Surrogate-model predictions

estimated r²SCAN+rVV10 gives I4/mmm WSi$_{2}$(101)/Pm$\bar{3}$n W(110) an interfacial work of separation of 4.7 J/m2.
estimated r²SCAN+rVV10 predicts that Pm$\bar{3}$m Ti$_{3}$InN(110)/P4/nmm NdOCl(001) (remark: this method failed a lab check: work of separation) has an interfacial work of separation of 1.2 J/m2.
estimated r²SCAN+rVV10 gives P6$_{2}$22 NbSi$_{2}$(0001)/Pm$\bar{3}$m LuMg(110) an interfacial work of separation of 2.9 J/m2.
estimated r²SCAN+rVV10 predicts that F$\bar{4}$3m TiPtGe(100)/P4/nmm PbBrF(001) has an interfacial work of separation of 1 J/m2.
estimated r²SCAN+rVV10 predicts that Pm$\bar{3}$m PrB$_{6}$(111)/P$\bar{3}$m1 ZrTe$_{2}$(0001) has an interfacial work of separation of 0.5 J/m2.
estimated r²SCAN+rVV10 predicts that Fm$\bar{3}$m PrH$_{2}$(111)/I$\bar{4}$2d MgSiAs$_{2}$(110) (remark: this method failed a lab check: work of separation) has an interfacial work of separation of 1.3 J/m2.
estimated r²SCAN+rVV10 predicts that Cmcm VB(111)/R$\bar{3}$m RbHoS$_{2}$(0001) (remark: this method failed a lab check: work of separation) has an interfacial work of separation of 0.4 J/m2.
estimated r²SCAN+rVV10 gives P6$_{3}$/mmc V$_{2}$GaC(0001)/Pm$\bar{3}$n Mo$_{3}$Ga(100) an interfacial work of separation of 5.2 J/m2.
estimated r²SCAN+rVV10 gives P$\bar{6}$2m Pt$_{2}$Ge(10$\bar{1}$0)/I4/mcm Ta$_{5}$Si$_{3}$(110) an interfacial work of separation of 5 J/m2.
estimated r²SCAN+rVV10 gives P2/c GdTaO$_{4}$(001)/Pnma NdGaO$_{3}$(001) an interfacial work of separation of 2.1 J/m2.
estimated r²SCAN+rVV10 gives the Na(110)/β-YF3-type YF$_{3}$(010) interface (remark: this method failed a lab check: a work of adhesion's change between two substrates) an interfacial work of separation of 0.4 J/m2.
estimated r²SCAN+rVV10 predicts that Fm-3m TaN(100) on Pnma SrCaSn(100) (remark: this method failed a lab check: work of separation) has an interfacial work of separation of 0.9 J/m2.
estimated r²SCAN+rVV10 gives I4/mcm Mo$_{5}$Si$_{3}$(100)/P2$_{1}$3 RuGe(100) (remark: this method failed a lab check: work of separation) an interfacial work of separation of 4.2 J/m2.
estimated r²SCAN+rVV10 predicts that Fm$\bar{3}$m Rb$_{2}$SnCl$_{6}$(111)/Fm$\bar{3}$m ThO$_{2}$(111) has an interfacial work of separation of 0.5 J/m2.
estimated r²SCAN+rVV10 predicts that Pm$\bar{3}$m ZrRh$_{3}$(110)/R32 Ni$_{3}$S$_{2}$(10$\bar{1}$1) has an interfacial work of separation of 2.9 J/m2.
estimated r²SCAN+rVV10 predicts that Fm$\bar{3}$m Pt(100)/R$\bar{3}$m KLaO$_{2}$(0001) (remark: this method failed a lab check: work of separation) has an interfacial work of separation of 0.7 J/m2.
estimated r²SCAN+rVV10 gives Pnma NiSi(011)/I4/mmm In(001) an interfacial work of separation of 1.7 J/m2.
estimated r²SCAN+rVV10 gives P6/mmm BaAg$_{5}$(0001)/Fd$\bar{3}$m ZnAl$_{2}$O$_{4}$(111) (remark: this method failed a lab check: work of separation) an interfacial work of separation of 2.5 J/m2.
estimated r²SCAN+rVV10 predicts that I4$_{1}$22 CdAs$_{2}$(100)/Pnma LaLuO$_{3}$(001) has an interfacial work of separation of 0.7 J/m2.
estimated r²SCAN+rVV10 gives the Sr(001)/Ga$_{2}$O$_{3}$(0001) (corundum type) interface (remark: this method failed a lab check: a work of adhesion's change between two substrates) an interfacial work of separation of 2.4 J/m2.
estimated r²SCAN+rVV10 gives Fm$\bar{3}$m Ir(111)/Pm$\bar{3}$m SrTl(110) an interfacial work of separation of 3 J/m2.
estimated r²SCAN+rVV10 predicts that Fm-3m NbC(100) on Fd-3m YRh2(111) has an interfacial work of separation of 2.8 J/m2.
estimated r²SCAN+rVV10 predicts that I-4 Zr3Te(110) on R-3m LiPb(11-20) has an interfacial work of separation of 2.2 J/m2.
estimated r²SCAN+rVV10 gives Fm$\bar{3}$m Ag(111)/Pnma Ni$_{2}$Ge(100) an interfacial work of separation of 2.1 J/m2.
estimated r²SCAN+rVV10 predicts that Fm$\bar{3}$m BaF$_{2}$(111)/P6$_{3}$mc CdS(0001)A has an interfacial work of separation of 0.5 J/m2.
estimated r²SCAN+rVV10 predicts that P63/mmc AuSn (0001)/I-42m Cu2ZnGeS4 (001) (remark: this method failed a lab check: work of separation) has an interfacial work of separation of 0.8 J/m2.
estimated r²SCAN+rVV10 predicts that P42/nmc Nb4O5(201) on P63/mmc Pr(0001) has an interfacial work of separation of 2.2 J/m2.
estimated r²SCAN+rVV10 gives Fm-3m InTe(111) on R-3m UO2F2(0001) (remark: this method failed a lab check: work of separation) an interfacial work of separation of 0.6 J/m2.
estimated r²SCAN+rVV10 gives the Ce(111)/Sr-terminated orthorhombic perovskite-type SrHfO$_{3}$(010) interface (remark: this method failed a lab check: a work of adhesion's change between two substrates) an interfacial work of separation of 1.3 J/m2.
estimated r²SCAN+rVV10 gives Pm$\bar{3}$m VRh$_{3}$(100)/Fm$\bar{3}$m LuS(100) an interfacial work of separation of 3.1 J/m2.
estimated r²SCAN+rVV10 predicts that I4/mcm Cr$_{5}$B$_{3}$(001)/Im$\bar{3}$m Li(100) has an interfacial work of separation of 2.5 J/m2.
estimated r²SCAN+rVV10 predicts that P6$_{3}$/mmc Ti(10$\bar{1}$0)/P$\bar{3}$m1 Pr$_{2}$O$_{3}$(0001) (remark: this method failed a lab check: work of separation) has an interfacial work of separation of 2.2 J/m2.